Neural-network predictions for real and hypothetical materials (not simulated directly):

compound & space group & system & functional & result \\
\hline
Ag3In2La2 & Pmm2 & - & ML-DFT-r2SCAN & interband ε2 (2 eV) 17.2 \\
K7Mg3Cu4IrO14 & P-1 & at 300 K & ML-DFT-r2SCAN & heat capacity weighted anharmonic linewidth percent of frequency 2.94 \\
Mg2MnO4 & Pnma & - & ML-r2SCAN shifted to the HSE06 gap & refractive index at 589 nm (along c) 2.16 \\
CaGaRuY2 & P-4m2 & - & ML-DFT-r2SCAN & unscreened plasma energy of free electrons 3.32 eV \\